Provenance: each value below was estimated by a machine-learned model emulating the named method, and none was calculated or measured. Some random noise has been added.

For interstitial Zr bound to a vacant site bordered by four S in substitutional positions in silicon (remark: all defects neutral), ML-estimated HSE06 gives the interstitial trapping energy as about 1.68 eV.
The trap binding energy (last interstitial only, all species neutral, positive if trapped) obtained with ML-estimated HSE06 for the defect in Si made by adding one O atom in an interstitial position to the InV cluster is about 2.10 eV.
Our ML-estimated HSE06 estimate of the incremental binding energy (separate cluster and interstitial minus the combined complex, all neutral) for the defect in Si (Fd-3m) made by adding an extra O atom between lattice sites to a complex of one vacancy and two In on adjoining lattice sites is 1.9 eV.
The short answer is that the ML-estimated HSE06 binding energy for the first-neighbour pair formed by Co on the Si sublattice and one Ag atom in place of a host Ge atom in SiGe (remark: all defects neutral) is 0.5 eV.
Next is the Nb_Si substitutional defect and an extra Cu atom between lattice sites on neighbouring sites in SiGe, ordered as zinc blende (the real alloy is random), where ML-estimated HSE06 puts the neutral-pair binding energy (positive when the pair is more stable than its separate neutral parts) at 2.16 eV.
Method: ML-estimated HSE06; property: interstitial-to-cluster binding energy; structure: the Ti interstitial attached to a vacancy decorated with three S on adjacent substitutional sites in silicon (remark: all defects neutral); value: about 1.55 eV.
The predicted neutral-interstitial binding energy for a vacant site bordered by four Ge in substitutional positions in silicon with the Li interstitial attached, using ML-estimated HSE06, is about 1.75 eV.
According to ML-estimated HSE06, the total binding energy (fully separated minus clustered, neutral charge states throughout) for a dopant-vacancy complex of composition Zn3AlV in germanium equals 2.7 eV.
Within the ML-estimated HSE06 approximation, the interstitial trapping energy for silicon containing an extra Co atom between lattice sites attached to a monovacancy with one P substituted in its first shell (remark: all defects neutral) takes the value 4.17 eV.
Q: What is the ML-estimated HSE06 pair stabilization energy (energy saved by combining two neutral defects into a neutral complex) for the nearest-neighbour configuration of Cu occupying one Ge site and the Si monovacancy in SiGe (F-43m)? A: about 1.1 eV.
Our ML-estimated HSE06 estimate of the incremental binding energy (separate cluster and interstitial minus the combined complex, all neutral) for a complex of one vacancy and four B on adjoining lattice sites in Ge with a single Ti interstitial attached is about 4.45 eV.
For Ta at a site normally held by Ge as a nearest neighbour of an interstitial Zr atom in SiGe (F-43m), the binding energy (cost of moving the two defects far apart, all species neutral) at the ML-estimated HSE06 level of theory is 1.6 eV.
Property: incremental binding energy (separate cluster and interstitial minus the combined complex, all neutral); system: the defect in Ge made by adding one B atom in an interstitial position to a vacancy decorated with one Sn on adjacent substitutional sites; ML-estimated HSE06 value: about 5.5 eV.
If you need the defect-pair binding energy (all species neutral, positive for attraction) for the first-neighbour pair formed by the F_Ge substitutional defect and one Ga atom in place of a host Si atom in SiGe, ordered as zinc blende (the real alloy is random), ML-estimated HSE06 gives 2.1 eV.
In the ML-estimated HSE06 description of Ni at an interstitial site attached to a complex of one vacancy and three Zn on adjoining lattice sites in Si (remark: all defects neutral), the interstitial-to-cluster binding energy is about 2.0 eV.
